Rough figures, taken from calculations and perturbed at random.

The entry for Mg on Si's site next to S on O's site in alpha-quartz SiO2 (P3221) records the approximate HSE06 hybrid DFT (-2/-1) CTL above the VBM as about 4.53 eV.
The approximate HSE06 + spin-orbit coupling data give the valence band offset (In0.875Ga0.125P relative to In0.6875Al0.3125P) for an In0.875Ga0.125P/In0.6875Al0.3125P heterostructure grown on InP(001) as about 0.0 eV.
The table lists the approximate r2SCAN (Ansatz, on VASP's structure) n-SBH change for the phosphorus dopant replacing silicon at site 1 of plane 1, next to 1 Ti, 2 Ge and 2 Si atoms, at the interface between Si0.5Ge0.5 and amorphous Ti0.50(Si,Ge)0.50 (sample 9) as about -0.06 eV.
This section concerns V_Hf-mediated Si_Hf diffusion in monoclinic HfO2 (No. 14, q=-4), whose E_m (3D, upper bound) in approximate r2SCAN meta-GGA is 5.1 eV.
Question: For Mg replacing B (MgB) in zinc-blende BN, what is the (0/+1) CTL above the VBM in approximate r2SCAN meta-GGA? Answer: about 0.0 eV.
Estimated E_b (neutral defects, positive if bound) for the W-Ga pair (WIn–GaIn) in bixbyite In2O3 (approximate HSE06 hybrid DFT): about 0.27 eV.
For reference, the approximate HSE06 hybrid DFT (+2/+3) CTL below the CBM for the vacancy-vacancy pair (VO–VHf) in HfSiO4 (No. 141) (remark: the host may rearrange around v_Hf–v_O(+3); v_Hf–v_O(+3) may not be converged; the host may rearrange around v_Hf–v_O(+2)) is about 6.87 eV.
For a system consisting of the PtSe2/ZrSe3 vdW heterojunction (remark: this method failed a lab check: barrier for holes), the approximate r2SCAN+rVV10 with HSE06 band edges valence band offset (ZrSe3 relative to PtSe2) is about -0.5 eV.
At the approximate r2SCAN meta-GGA level, the energy of the lowest-lying structure found with net charge -3 and pair distance 4.26 Å, referenced to the closest pair for the Sr-N pair (SrHf–NO) in HfZrO4 (No. 7, ordered mixed crystal) is about -0.31 eV.
